Surrogate-model predictions

Task: estimate the ML-r2SCAN+rVV10 result for rhombohedral Al4C3(0001) on top of trigonal Pd3P2S8(0001).
Answer: work of separation 0.27 J/m2

Task: estimate the ML-r2SCAN+rVV10 result for MAX-phase Ti2GaN(0001) on top of cubic AlSb(111)A (remark: this method failed a lab check: work of separation).
Answer: work of separation 3.06 J/m2